The numbers that follow are not calculations or measurements: all are machine-learned estimates of what the specified method would give. Some random noise has been added.

Result for a film of Na(110) on B-ended rhombohedral MoB2-type MoB2(0001) with 4.2e14 Si atoms per square centimetre at the interface (remark: not checked against measurements), ML-predicted r2SCAN level, relaxed work of adhesion: 1.40 J/m2.
Method: ML-predicted r2SCAN+rVV10; property: relaxed work of adhesion; structure: an interface holding C at a coverage of 1/3 ML between Al(111) and molybdenum disilicide-type MoSi2(101) (remark: this method has passed no lab check, and failed one on pairs that react); value: 2.8 J/m2.
ML-predicted r2SCAN | interstitial N at the interface that Ge(001) forms with HfGe2 (remark: an idealized interface) | segregation energy per dopant atom | -2.9 eV
ML-predicted HSE06 predicts the complex binding energy (sum of the two neutral formation energies minus that of the neutral pair) for a pair of adjacent defects in monolayer MoTe2 comprising H on the Mo sublattice and Ga on the Te sublattice to be 1.52 eV.
Here the segregation energy (minimum dopant energy over interface sites minus its energy within the semiconductor) for one H atom in an interstitial position at the buried interface of V3Si-covered Si(110) (remark: an idealized interface) is given by ML-predicted r2SCAN as about -1.14 eV.
The film-substrate work of separation (including relaxation, with the impurity remaining on the surface where it is more stable) that ML-predicted r2SCAN assigns to the W(110)/CaF2(111) (fluorite structure) interface after the addition of O at a dose of 5.2e14 cm^-2 (remark: not checked against measurements) is 0.2 J/m².
The table lists the ML-predicted HSE06 neutral-pair binding energy (positive when the pair is more stable than its separate neutral parts) for the first-neighbour pair formed by Ca substituting for Zr and one Y atom in place of a host Si atom in ZrSiO4 as about 0.7 eV.
For a system consisting of the 1NN complex of the Sn vacancy with the Cd_Sn substitutional defect in SnO2 (P42/mnm), the ML-predicted HSE06 defect binding energy (pair and separate parts all uncharged, positive means bound) is 0.28 eV.
In the case of the Al_i defect bound to the vacancy-dopant cluster N2V in germanium, the trap binding energy (last interstitial only, all species neutral, positive if trapped) from ML-predicted HSE06 is 4.7 eV.
For La occupying one Si site directly beside a single S atom replacing Si in SiGe, ordered as zinc blende (the real alloy is random), the binding energy (cost of moving the two defects far apart, all species neutral) at the ML-predicted HSE06 level of theory is 1.59 eV.
Method: ML-predicted r2SCAN; property: segregation energy (minimum dopant energy over interface sites minus its energy within the semiconductor); structure: substitutional Zn on the Si site at the boundary between Si(111) and a film of CuAl (relaxed from COD 9017528) (remark: an idealized interface); value: -1.8 eV.
Density functional theory with ML-predicted HSE06 puts the association energy (energy released on pairing, with all species neutral) for the nearest-neighbour pair of Ga substituting for Ge and Ta at an interstitial site in quartz-type GeO2 at 3.9 eV.
ML-predicted r2SCAN+rVV10 puts the work of adhesion (energy per area to part the interface into relaxed surfaces, leaving the impurity where the energy is lower) for Ni(111) on TaN-ended ε-TaN-type TaN(11-21) with 0.10 ML of H trapped beneath the film (remark: this method has passed no lab check, and failed one on pairs that react) at about 3.4 J/m2.
The attachment energy (one extra neutral interstitial joining a neutral cluster, positive if bound) obtained with ML-predicted HSE06 for a single Na interstitial added to a vacant site bordered by three Be in substitutional positions in Ge (Fd-3m) is 2.7 eV.
The binding energy (neutral pair relative to its separate neutral parts, positive if bound) for an adsorbed Pd atom and a single Al adatom side by side in monolayer MoSe2, according to ML-predicted HSE06, is 2.17 eV.
